Machine-learning estimates, not calculations

Crystal, Symmetry, System, Method, Remark, Result
3C-carborundum, F-43m, copper-on-carbon substitution adjacent to a fluorine-on-carbon substitution, surrogate HSE06 hybrid DFT, -, "binding energy (Cu_C^- + F_C^+ -> (Cu_C-F_C)^0, energy cost of separating the pair) 3.02 eV"
monoclinic HfO2, P21/c, Nb on Hf's site next to Re on Hf's site, ML-estimated HSE06 hybrid DFT, shallow levels aren't counted, (2−/−) CTL above the VBM 4.97 eV
wurtzite gallium mononitride, P63mc, aluminum-on-gallium substitution adjacent to the nickel interstitial, ML-HSE06 hybrid DFT, -, "binding energy (Fermi energy at the conduction band edge, energy cost of separating the pair) 0.05 eV"